Machine-learning estimates, not calculations

HfB2(0001) on a CaTi2O4(001) substrate
functional: ML-r2SCAN+rVV10
work of separation (WoS): 2.66 J/m²

Ru(10-10) on a Cu2ZnGeSe4(101) substrate
functional: ML-r2SCAN+rVV10
remark: this method failed a lab check: work of separation
work of separation (WoS): 3.03 J/m²

PdTe2(0001) on a Bi2Ir2O7(111) substrate
functional: ML-r2SCAN+rVV10
work of separation (WoS): 1.23 J/m²

LaRh2(111) on a Ta(110) substrate
functional: ML-r2SCAN+rVV10
work of separation (WoS): 3.33 J/m²